Values estimated by a neural network for materials that may not exist (not calculations):

formula; space group; system; method; remark; result
monoclinic MgBaO2; C2/c; -; ML-r²SCAN; -; static dielectric constant ε0 15.8
monoclinic YSrRbSi2O7; P21/c; Sr monovacancy (V_Sr); ML-DD-RSH-CAM; further charges may be stable; acceptor ionization energy (0/-1) 2.15 eV
monoclinic Pd3Sr2O8(4 0 -1) surface; C2/m; -; ML-r2SCAN+D4; -; ionization energy 4.81 eV
trigonal CaBiRbCl6; P312; -; ML-r2SCAN+rVV10; -; me* 1.75 m₀
tetragonal Rh2Ti2Ba; I4/mmm; -; ML-r²SCAN; -; intraband plasma frequency 2.90 eV
FrAgMnCl4; P21/m; -; ML-r2SCAN+U+rVV10; -; hole effective mass mp* 3.13 m₀
amorphous K66Ti34 oxynitride with 51% N; -; -; ML-r2SCAN+rVV10; a learned potential made the glass; Young's modulus E 37.2 GPa
Ge0.55Te0.32As0.1Sb0.03 glass; -; -; ML-r2SCAN+rVV10; a learned potential made the glass; Young's modulus E 39.2 GPa
interface of In0.1875Al0.0625Ga0.75Sb with InAs grown on GaSb(001); -; -; ML-HSE06+SOC; this method failed a lab check; valence-band edge of In0.1875Al0.0625Ga0.75Sb above that of InAs 0.62 eV
hexagonal Co5Pr2B2; P63/mmc; -; ML-r²SCAN; -; incompressibility 139 GPa
amorphous Al2O3/Os3Nb interface; -; -; ML-r²SCAN; "a learned potential made the glass; this method failed a lab check"; effective workfunction Φ_eff 4.34 eV
interface of AlGaP (Al content 6.25%) with GaAsP (P content 68.75%) grown on GaP(001); -; -; ML-HSE06+SOC; this method failed a lab check; conduction-band edge of GaAs0.3125P0.6875 above that of Al0.0625Ga0.9375P 0.02 eV
monoclinic C3H8N2S2; P21/c; -; ML-HSE; -; estimated band gap 3.89 eV
In0.0625Al0.9375As0.25Sb0.75/Zn0.0625Cd0.9375S0.9375Se0.0625 on InP(001); -; -; ML-HSE06+SOC; this method failed a lab check; valence-band edge of In0.0625Al0.9375As0.25Sb0.75 above that of Zn0.0625Cd0.9375S0.9375Se0.0625 1.71 eV
orthorhombic Cr2MnO2S2; Cmc21; at 300 kelvin; ML-r²SCAN; -; isotopically pure κph 7.1 W/(m·K)
orthorhombic Sb2O5; Cmmm; -; ML-r²SCAN; -; electronic part of the relative permittivity (εel) 4.24
rhombohedral HgGa2As5P; R3m; interstitial P diffusion, path: the easiest; ML-r2SCAN+rVV10 on a learned potential's paths; -; migration barrier 0.68 eV
trigonal Mn8Ti3Hf(0001) surface; P3m1; -; an ML model of the study of adsorption in HSE06 (starting from r2SCAN's structures); -; HSE06-calculated oxygen adsorption energy ΔE_O -2.47 eV
Ti0.44Sc0.27Sr0.18Si0.11O1.69 glass; -; -; ML-HSE; a learned potential made the glass; estimated Eg including tail states 4.50 eV
Mg8Al8O19; Cm; -; ML-HSE; -; estimated band gap 2.74 eV
orthorhombic CoTcTh; Imma; -; ML-r²SCAN; -; formation enthalpy -0.09 eV/atom
GaTaO4; Pnc2; -; ML-HSE; -; electronic part of the relative permittivity (εel) 4.36
orthorhombic Sn2In5GeSbS9; Imm2; at 300 kelvin; ML-r2SCAN+rVV10; -; isotopically pure κph 0.89 W/(m·K)
Si0.34Ta0.34Al0.32O2.01 glass; -; -; ML-r²SCAN; a learned potential made the glass; estimated Eg including tail states 3.76 eV